According to ML-r2SCAN, the (20-1) surface of monoclinic LiSrBiMoO$_6$ in P2$_1$/m, #11 has an IP of 5.80 eV.
According to ML-r2SCAN, the (100) surface of tetragonal CdZn$_4$Te$_5$ in I-4m2, #119 has an IP of 5.47 eV.
According to ML-r2SCAN, the (211) surface of tetragonal GeSeS in I-42d, #122 has an IP of 5.91 eV.
At the ML-r²SCAN+D4 level, the (0001) surface of rhombohedral Ge$_4$As$_2$S$_7$ in R-3m, #166 shows an IP of 5.28 eV.
At the ML-r²SCAN+rVV10 level, the (210) surface of orthorhombic Sr$_3$GeTe in Pnma, #62 shows an IP of 2.84 eV.
At the ML-r2SCAN level, the (112) surface of SrPbMgO4 in Cmcm shows an IP of 5.56 eV.
According to ML-r²SCAN+D4, the (0001) surface of rhombohedral Y$_2$GeBr$_2$ in R-3m, #166 has an IP of 4.68 eV.
According to ML-r²SCAN+rVV10, the (0001) surface of rhombohedral NaAlC in R-3m, #166 has an IP of 2.13 eV.